Estimates, from a fitted model

Table. ML-estimated formation enthalpy per atom [eV/atom].
Sm2Mn3Pt9, -0.74
MnFe3, 0.01
NaGa5O8, -2.24
Tb2Hf, -0.06
Rb2Ni, 0.17
TaIr22, -0.06
Cu2AuF7, -1.54
TiSTe, -1.13
Li3H10Cl3O11, -0.75
CuAsO5.5H3.96K0.04, -1.14
Ru0.58Ir0.42S1.96, -0.61
FeSi2Bi, -0.05
Pr3RhO6, -3.04
Rb2SnI3Cl3, -1.34
Cs2Ag5BiF10, -1.80
Na2CuCl4, -1.54
NaC8, 0.04
monoclinic LaCrWO6 (No. 14), -2.78
Li3Pb2, -0.34
AlBr3H12Se6, -0.36
Ni9Ge4, -0.30
NiPHS4, -0.39
tetragonal TlCsTe2 (No. 119), -0.65
TlAsS, -0.23
MnSi3Ag6F20, -2.51
CoLi5, 0.06
H3GaF6, -2.23
MoPN3, -0.46
tetragonal CsAlC4N4 (No. 88), -0.16
CoO13Sc3Ta3, -3.25
RbSrCdBr2Cl3, -2.03
Ba3In7AgTe14, -0.79